Task: estimate the ML-r2SCAN meta-GGA result for Ba3Zr2O7 in No. 42.
Answer: electronic permittivity 4.2

Task: estimate the ML-r2SCAN meta-GGA result for Tm2ScTa3S9 in No. 193.
Answer: formation energy -1.8 eV/atom

Q: What does ML-r2SCANh give for Sc3GeBi3Te6Se2 in No. 11?
A: The electronic permittivity is 14.

Task: estimate the ML-r2SCAN meta-GGA result for NaGdI4 in No. 10.
Answer: static dielectric constant 7

Task: estimate the ML-r2SCAN meta-GGA result for the a-SiO2/a-HfO2 interface with PbO_x interlayer (remark: a learned potential made the glass; this method failed a lab check; the HfO2 is largely crystalline).
Answer: threshold shift -0.91 V

Q: What does ML-HSE06 hybrid DFT give for Sr2InGaO5 in No. 36?
A: The electronic permittivity is 3.6.

Q: What does ML-r2SCAN meta-GGA give for Al as a dilute alloying solute in Fe in No. 217?
A: The heat of solution from its element is -0.7 eV.

Q: What does ML-r2SCAN+rVV10 give for a ZrB2(10-11) [P6/mmm]/SrMnO3(100) [Pm-3m] junction (remark: this method failed a lab check)?
A: The work of separation is 3.9 J/m².

Q: What does ML-r2SCAN+rVV10 give for the interface between CuPd(110) and V-ended V2AlC(0001) (remark: this method failed a lab check)?
A: The work of separation is 4.9 J/m².

Q: What does ML-r2SCAN meta-GGA give for Na2Mg(NH2)4 in No. 14?
A: The hole mass is 5 m_e.

Q: What does ML-r2SCAN meta-GGA give for Y5Mn15Ge4 (501) in No. 58?
A: The surface energy is 1.5 J/m2.

Q: What does ML-r2SCAN meta-GGA give for Sn2LaBiS5 in P-1?
A: The formation energy is -1.0 eV/atom.